PbMo3Lu2O12 (#84) was studied in ML-r²SCAN+U, where its estimated VBM–CBM gap equals 1.67 eV.
Within ML-r²SCANh, ErLi7Na2O6 (#2) (remark: 4f levels left out) is found to have an estimated VBM–CBM gap of 5.64 eV.